Estimates for ideal, clean interfaces

Crystal; Functional; Remark; Work of separation [J/m²]
AlB2-type YSi₂(101̄0)/hexagonal TlInS₂(0001); ML-predicted r²SCAN+rVV10; this method failed a lab check: work of separation; 0.36
tetragonal TiH₂(101)/tetragonal Hf₂Si(101); ML-predicted r²SCAN+rVV10; -; 2.38
hexagonal Co(0001)/marcasite-type NiSb₂(010); ML-predicted r²SCAN+rVV10; -; 2.03
orthorhombic Fe₃C(010)/tetragonal Ni₃P(101); ML-predicted r²SCAN+rVV10; -; 4.49
tetragonal MoO₂(001)/cubic RuSi(100); ML-predicted r²SCAN+rVV10; this method failed a lab check: work of separation; 2.61
cubic Mo₃Ga(110)/hexagonal Hf₅Al₃N(101̄0); ML-predicted r²SCAN+rVV10; -; 4.27
tetragonal Ni₃P(110)/CaCu5-type YCo₅(0001); ML-predicted r²SCAN+rVV10; -; 3.45
hexagonal Ru(0001)/orthorhombic PdSi(101); ML-predicted r²SCAN+rVV10; -; 3.69
Cmcm Pd3S(110) on F-43m CdTe(110); ML-predicted r²SCAN+rVV10; this method failed a lab check: work of separation; 1.66
R-3m Ti8C5(01-12) on F-43m CuI(100); ML-predicted r²SCAN+rVV10; this method failed a lab check: work of separation; 1.23
Pnma LaYO3(001) on Fm-3m GeTe(100); ML-predicted r²SCAN+rVV10; -; 1.04
Pd(001) on TiO2(101) (rutile structure); ML-predicted r²SCAN+rVV10; this method failed a lab check: a work of adhesion's change between two substrates; 1.31
P-3m1 HfTe2(0001) on Fddd Ag2SeO4(001); ML-predicted r²SCAN+rVV10; this method failed a lab check: work of separation; 0.38
interface between Pb(001) and LaOCl(001) (matlockite structure); ML-predicted r²SCAN+rVV10; this method failed a lab check: a work of adhesion's change between two substrates; 0.28
hexagonal Zr₅Si₃(101̄0)/hexagonal HfB₂(0001); ML-predicted r²SCAN+rVV10; -; 5.03
C15 NdMg₂(111)/rhombohedral Al₂O₃(011̄2); ML-predicted r²SCAN+rVV10; this method failed a lab check: work of separation; 1.7
monoclinic TaS₃(102̄)/trigonal NiTe₂(0001); ML-predicted r²SCAN+rVV10; -; 0.23
hexagonal Mg(0001)/orthorhombic Cu₂SnTe₃(010); ML-predicted r²SCAN+rVV10; -; 0.81
orthorhombic Ag₂BaSnS₄(001)/monoclinic Zn₃Mo₂O₉(101); ML-predicted r²SCAN+rVV10; -; 0.54
orthorhombic Ni₂Ge(100)/cubic LaZn(110); ML-predicted r²SCAN+rVV10; -; 2.76
rutile IrO₂(101)/cubic ZrN(100); ML-predicted r²SCAN+rVV10; -; 3.89
cubic YP(100)/cubic ZnGa₂O₄(100); ML-predicted r²SCAN+rVV10; this method failed a lab check: work of separation; 1.89
bcc Cr(100)/γ′-Cu₃Al(021); ML-predicted r²SCAN+rVV10; -; 2.74
cubic TmAu(110)/cubic Co₂MnGa(110); ML-predicted r²SCAN+rVV10; -; 3.04
orthorhombic YGe₃(001)/tetragonal CuAu(001); ML-predicted r²SCAN+rVV10; -; 2.89
interface between Nb(110) and N-terminated TaN(101̄2) (tungsten carbide structure); ML-predicted r²SCAN+rVV10; this method has passed no lab check, and failed one on pairs that react; 3.85
P63/mmc Ta4AlC3(0001) on C2/m Ga4GeO8(20-1); ML-predicted r²SCAN+rVV10; this method failed a lab check: work of separation; 3.5
Fd-3m ZrW2(100) on Fm-3m HfC(100); ML-predicted r²SCAN+rVV10; -; 3.82
F-43m ZnTe(110) on P42/mnm FeGa3(001); ML-predicted r²SCAN+rVV10; -; 0.97
C2/m Nb6C5(021) on P4mm BaTiO3(110); ML-predicted r²SCAN+rVV10; this method failed a lab check: work of separation; 1.86
CsCl-type YbIn(100)/cubic CoSi(110); ML-predicted r²SCAN+rVV10; -; 2.67
Pm-3m NiAl(110) on I4122 CdAs2(100); ML-predicted r²SCAN+rVV10; this method failed a lab check: work of separation; 1.4